Rough figures, taken from calculations and perturbed at random.

The short answer is that the approximate r2SCAN+rVV10 with HSE06 band edges hole barrier for the NbSe2/monolayer PtTe2 junction (remark: this method failed a lab check: a barrier's change between two contacts, against spectra) is about -0.28 eV.
The table lists the approximate DFT-r2SCAN binding energy (positive if they attract) (Ge_C(0) + v_C(-2) → Ge_C–v_C(-2)) for Ge on C's site next to a vacancy of C in C (Fd-3m) as about 8.0 eV.
The approximate r2SCAN+rVV10 with HSE06 band edges value of the conduction offset (film less substrate) for the Fm-3m PbS (100)/I-42d CdSnAs2 (100) heterointerface is 0.83 eV.
Approximate DFT-HSE06 predicts the binding energy (positive if they attract) (Fermi level at the conduction band's bottom) for B on C's site next to S on C's site in 4H-SiC (P63mc) to be about 0.5 eV.
Our approximate r2SCAN (VASP, unrelaxed, k points: 4, spin orbit: False) estimate of the shift of the electron barrier for antimony replacing silicon at site 3 (surrounded by 4 Ti and 2 Si) in atomic plane 1 of sample 7 of an amorphous Ti0.50Si0.50 contact on silicon is -0.2 eV.
As for the Al0.125Ga0.875P/GaAs0.0625P0.9375 heterojunction (substrate: GaP(001)), the hole barrier from the first layer into the second with approximate HSE06 + spin-orbit coupling comes out at about -0.27 eV.
Estimated lowest energy found relative to the nearest pair (charge +1, 4.33 Å apart) for a Ca–vacancy defect pair (Ca_Y–V_O) in bixbyite Y2O3 (approximate DFT-r2SCAN): 0.4 eV.
In the approximate r2SCAN+rVV10 with HSE06 band edges description of a bilayer with In2Se3-down on top of In2Se3-up (remark: unreliable, as it has next to no gap), the electron barrier from the lower sheet into the upper is 1.10 eV.
